Machine-learning estimates, not calculations

With ML-estimated HSE06, we obtain for the Cu interstitial with La on the Hf sublattice as its nearest neighbour in o-HfO2 (Pca21) (remark: shallow levels aren't counted) a transition level for -2/-4 relative to the VBM of 5.98 eV.

With ML-estimated HSE06, we obtain for the La_Ga-Re_Ga complex in zinc-blende GaAs (remark: shallow levels aren't counted) a ε(+1/0) above the valence band maximum of 0.63 eV.

Calculations on a W atom occupying an In site paired with a Mn interstitial in bixbyite In2O3 (Ia-3) with ML-predicted HSE06 (remark: shallow levels aren't counted) yield a +3/+2 level, VBM-referenced of 2.2 eV.

Calculations on one Sc atom in place of a host Si atom in the first coordination shell of Cu at an interstitial site in α-quartz SiO2 with estimated HSE06 (remark: shallow levels aren't counted) yield a transition level above valence band (0/-2) of 6.69 eV.